AlAs0.875P0.125–In0.75Ga0.25As heterointerface, (001) orientation, at the in-plane lattice constant of GaAs0.875Sb0.125 | ML-HSE06 with spin–orbit coupling (remark: this method failed a lab check) | electron barrier from the first layer into the second: -0.63 eV
monolayer SnS2 on Bi(0001) | ML-r²SCAN+rVV10 | unrelaxed work of separation: 0.32 J/m²
In0.5Al0.3125Ga0.1875As/Al0.5625Ga0.4375As0.625Sb0.375 on InAs(001) | ML-HSE06 with spin–orbit coupling (remark: this method failed a lab check) | hole barrier from the first layer into the second: -0.22 eV
β-Al0.5In0.25Ga1.25O3–β-AlGaO3 heterointerface, (001) orientation, at the in-plane lattice constant of β-Al0.5Ga1.5O3 | an ML model of a dielectric-dependent hybrid with spin–orbit coupling (remark: this method failed a lab check) | hole barrier from the first layer into the second: 0.21 eV
amorphous Ga2O3-doped SnO2 (12.4 mol% Ga2O3) | ML-r²SCAN+rVV10 (remark: a learned potential made the glass) | formation energy: -1.78 eV/atom
monolayer PbI2 on 1T-TaSe2 | ML-r²SCAN+rVV10 with HSE06 band edges (remark: this method failed a lab check) | electron barrier: 0.73 eV
a-Si0.49Y0.29Ta0.22O1.53N0.29 | ML-r2SCAN (remark: a learned potential made the glass) | formation energy: -2.85 eV/atom
MgAlSbTe (R3m) | ML-r²SCANh (remark: without LO-TO splitting) | top optical phonon: 328 cm-1
TlNdTe2 (R-3m), temperature: 300 | ML-r²SCAN+rVV10 | mean lattice thermal conductivity with one isotope of each element at 300 K by the Boltzmann equation in r2SCAN: 1.23 W/(m K)
Sr4Ag6MoPt (Cmmm) | ML-r2SCAN | plasma frequency: 2.76 eV
Ba2PdCuP2 (P-6m2, #187), neutral vacant Pd site (VPd), at the Pd-rich extreme | ML-r2SCAN | defect formation energy: 1.33 eV
In0.0625Al0.4375Ga0.5N–AlN heterointerface, (0001) orientation, at the in-plane lattice constant of In0.1875Al0.8125N | ML-HSE06 with spin–orbit coupling (remark: this method failed a lab check) | electron barrier from the first layer into the second: 1.07 eV
double perovskite NiMnIn2O6(100) | ML-r²SCAN+rVV10 | ionization energy: 5.96 eV
Ti4CuN2(310) (Cmcm, #63) | ML-r²SCAN+rVV10 | work function: 3.83 eV
RaSr5Ru6O21 (P63/mcm), interstitial Na | an ML model of the study of a defect (r²SCAN, against HSE06's band edges, with one trapped carrier's self-interaction removed) (remark: further charges may be stable) | defect's formation energy in mid-gap, under the growth that favours it: 1.01 eV
a-SiO2-TiO2 (40 mol% TiO2, balance SiO2) | ML-r²SCAN with HSE06's shift (remark: a learned potential made the glass; this method failed a lab check) | predicted Tauc gap: 4.67 eV
Sr3Ca3Mg4As8Pt4 (P-3m1, #164) | ML-r2SCAN | predicted band gap: 0.00 eV
a-TiO2-Al2O3-La2O3-Nb2O5 (10.2 mol% Al2O3, 8.9 mol% La2O3 and 8.3 mol% Nb2O5, balance TiO2) | ML-r²SCAN with HSE06's shift (remark: a learned potential made the glass; this method failed a lab check) | predicted Tauc gap: 4.20 eV
Ti2Mn3Fe (R-3m, #166) | ML-r2SCAN | mean linear thermal expansion at 300 K: 10.3 ppm/K
K3Se2Te (P-62m, #189) | ML-r²SCAN, without spin-orbit coupling, over all directions | mean electron mass: 0.31 m_e
a-Al2O3-SiO2-Lu2O3-MgO (29 mol% SiO2, 9.7 mol% MgO and 6.5 mol% Lu2O3, balance Al2O3) | an ML model of a learned potential | density: 3.16 g/cm³
TiNb7N12 (Pm), neutral N vacancy, N-rich | ML-r2SCAN | defect formation energy: 0.45 eV
Na3VS4 (P-421c) | ML-r²SCAN and r²SCAN+rVV10 | static permittivity: 8.8
CaCr6Ag5GeF27 (R-3m, #166) | ML-r2SCAN | mean electron mass: 2.24 m_e